Machine-learning estimates, not calculations

## GaP (F-43m), Ta migration by the interstitial mechanism, zinc-blende, charge +3
surrogate r2SCAN results
migration barrier: 1.73 eV

## lanthanum aluminum oxide LaAlO3 (No. 167), migration of the Ge interstitial, rhombohedral, q = +4
ML-r2SCAN results
migration barrier: 1.93 eV

## zinc telluride ZnTe, V_Zn-mediated W_Zn diffusion, q = -1
ML-HSE06 results
migration barrier: 1.81 eV

## titanium oxide TiO2 (No. 141), migration of the Fe interstitial, anatase, q = 0
ML-predicted r2SCAN results
migration barrier: 0.73 eV

## SiC (No. 186), V_Si-mediated Au_Si diffusion, 4H, q = +1
ML-r2SCAN results
migration barrier: 3.88 eV

## GaAs (F-43m), I migration by the interstitial mechanism, zinc-blende, charge +1
ML-estimated r2SCAN results
migration barrier: 1.12 eV

## ordered Hf0.5Zr0.5O2 (No. 7), migration of the Ga interstitial, ordered ferroelectric, q = -1
ML-predicted HSE06 results
migration barrier: 1.16 eV

## SiO2 (No. 154), migration of the C interstitial, α-quartz, q = -2
surrogate HSE06 results
migration barrier: 2.06 eV

## La2O3 (P-3m1), Ba migration by the interstitial mechanism, hexagonal, charge +2
estimated HSE06 results
migration barrier: 1.31 eV

## hafnium oxide HfO2 (No. 14), migration of the As interstitial, monoclinic, q = +1
surrogate r2SCAN results
migration barrier: 2.8 eV

## C (Fd-3m), Sr migration by the vacancy mechanism, diamond-cubic, on C's site, paired with a vacancy of C, charge +2
surrogate r2SCAN results
migration barrier: 8.68 eV

## beryllium oxide BeO (No. 186), V_Be-mediated Sc_Be diffusion, wurtzite, q = -1
surrogate r2SCAN results
migration barrier: 2.36 eV

## GeO2 (No. 136), migration of the Bi interstitial, rutile, q = +5
estimated r2SCAN results
migration barrier: 2.16 eV

## GaN (P63mc), Zr migration by the vacancy mechanism, wurtzite, on Ga's site, paired with a vacancy of Ga, charge -2
ML-predicted HSE06 results
migration barrier: 2.5 eV

## copper oxide Cu2O (No. 224), migration of the N interstitial, cuprite, q = -1
ML-r2SCAN results
migration barrier: 1.02 eV

## strontium titanium oxide SrTiO3 (No. 140), V_O-mediated I_O diffusion, tetragonal, q = +3
ML-predicted r2SCAN results
migration barrier: 1.27 eV

## HfSiO4 (No. 141), migration of the W interstitial, zircon-type, q = 0
surrogate r2SCAN results
migration barrier: 1.17 eV

## tin oxide SnO2 (No. 136), migration of the H interstitial, rutile, q = -1
ML-HSE06 results
migration barrier: 0.76 eV

## zirconium oxide ZrO2 (No. 137), migration of the W interstitial, tetragonal, q = +2
surrogate r2SCAN results
migration barrier: 2.13 eV

## Si, V_Si-mediated Ag_Si diffusion, q = -2
ML-predicted r2SCAN results
migration barrier: 1.54 eV

## indium oxide In2O3 (No. 206), V_In-mediated Re_In diffusion, bixbyite, q = -3
ML-HSE06 results
migration barrier: 2.7 eV

## Ge (Fd-3m), Te migration by the vacancy mechanism, diamond-cubic, on Ge's site, paired with a vacancy of Ge, charge 0
surrogate r2SCAN results
migration barrier: 1.26 eV

## zinc oxide ZnO, V_Zn-mediated Nb_Zn diffusion, q = +1
ML-predicted r2SCAN results
migration barrier: 1.78 eV

## magnesium oxide MgO, V_Mg-mediated Fe_Mg diffusion, q = -1
ML-predicted r2SCAN results
migration barrier: 2 eV